Task: estimate the ML-r²SCAN+rVV10 shifted to the HSE06 gap result for C22H34Br2Fe2O20 in P21, no. 4.
Answer: double refraction at long wavelengths 0.105